Machine-learning estimates, not calculations

formula & theory & remark & result \\
\hline
TiSi2 (001) (Fddd)/MgO2H2 (0001) (P-3m1) junction & ML-predicted r²SCAN+rVV10 & this method failed a lab check: work of separation & work of interfacial separation 0.44 J/m² \\
IrO2 (110) (P42/mnm)/CsF (100) (Fm-3m) junction & ML-predicted r²SCAN+rVV10 & this method failed a lab check: work of separation & work of interfacial separation 0.8 J/m² \\
Pbam Y4C5(110) on Im-3m Mo(110) & ML-predicted r²SCAN+rVV10 & - & work of interfacial separation 3.14 J/m² \\
RbLaO2 (0001) (R-3m)/InVO4 (010) (Cmcm) junction & ML-predicted r²SCAN+rVV10 & - & work of interfacial separation 0.59 J/m² \\
CoGa (110) (Pm-3m)/CaTiO3 (001) (Pnma) junction & ML-predicted r²SCAN+rVV10 & this method failed a lab check: work of separation & work of interfacial separation 0.91 J/m² \\
PtS2 (0001) (P-3m1)/GaN (10-10) (P63mc) junction & ML-predicted r²SCAN+rVV10 & - & work of interfacial separation 0.48 J/m² \\
TiAl (101) (P4/mmm)/PdCoO2 (01-15) (R-3m) junction & ML-predicted r²SCAN+rVV10 & - & work of interfacial separation 4.14 J/m² \\
PtSe2 (0001) (P-3m1)/MoP (10-11) (P-6m2) junction & ML-predicted r²SCAN+rVV10 & - & work of interfacial separation 1.33 J/m² \\
P63/mmc Os(0001) on Pm-3m LaPd3(111) & ML-predicted r²SCAN+rVV10 & - & work of interfacial separation 3.45 J/m² \\
WSi2 (110) (I4/mmm)/CaAg (001) (Cmcm) junction & ML-predicted r²SCAN+rVV10 & - & work of interfacial separation 2.15 J/m² \\
I41/amd YPO4(100) on P42/nmc HfO2(101) & ML-predicted r²SCAN+rVV10 & - & work of interfacial separation 1.71 J/m² \\
MoN (11-20) (P63mc)/Yb (111) (Fm-3m) junction & ML-predicted r²SCAN+rVV10 & - & work of interfacial separation 2.71 J/m² \\
Li(110) on MoN-ended MoN(11−20) (δ-MoN structure) & ML-predicted r²SCAN+rVV10 & this method has passed no lab check, and failed one on pairs that react & work of separation (WoS) 2.4 J/m² \\
Mg (0001) (P63/mmc)/SiO2 (110) (I-42d) junction & ML-predicted r²SCAN+rVV10 & this method failed a lab check: work of separation & work of interfacial separation 1.78 J/m² \\
Hf(0001) on AlPO4(10−12) (berlinite structure) & ML-predicted r²SCAN+rVV10 & this method failed a lab check: a work of adhesion's change between two substrates & work of separation (WoS) 1.92 J/m² \\
V3B4 (112) (Immm)/Hf2Ge (101) (I4/mcm) junction & ML-predicted r²SCAN+rVV10 & - & work of interfacial separation 3.98 J/m² \\
Ti3AlC (110) (Pm-3m)/Li (111) (Im-3m) junction & ML-predicted r²SCAN+rVV10 & - & work of interfacial separation 2.35 J/m² \\
P63mc Ru7B3(10-10) on Pmmn Cu3Al(100) & ML-predicted r²SCAN+rVV10 & - & work of interfacial separation 3.9 J/m² \\
Cs (100) (Im-3m)/LiF (100) (Fm-3m) junction & ML-predicted r²SCAN+rVV10 & this method failed a lab check: work of separation & work of interfacial separation 0.22 J/m² \\
CuAl2 (110) (I4/mcm)/NdGa2 (0001) (P6/mmm) junction & ML-predicted r²SCAN+rVV10 & - & work of interfacial separation 2.55 J/m² \\
Cmcm Nb2B3(010) on P42/mnm IrO2(100) & ML-predicted r²SCAN+rVV10 & - & work of interfacial separation 5.02 J/m² \\
Zr5Te6 (11-20) (P-3m1)/W (100) (Im-3m) junction & ML-predicted r²SCAN+rVV10 & - & work of interfacial separation 3.44 J/m² \\
film of Pb (001) on NiSi (210) & ML-predicted r²SCAN+rVV10 & this method has passed no lab check, and failed one on pairs that react & work of separation (WoS) 1.56 J/m² \\
Pm-3m VRh3(110) on Fdd2 Y3Ge5(011) & ML-predicted r²SCAN+rVV10 & - & work of interfacial separation 4.16 J/m² \\